As2N2Nb3 in P-6m2
functional: ML-DFT (r2SCAN)
shear modulus G: 88 GPa

B3CuSeSi in R-3m
functional: ML-DFT (r2SCAN)
shear modulus G: 53 GPa

B4SbZr in Immm
functional: ML-DFT (r2SCAN)
shear modulus G: 69 GPa

GeIrNa in P4/nmm
functional: ML-DFT (r2SCAN)
shear modulus G: 35.0 GPa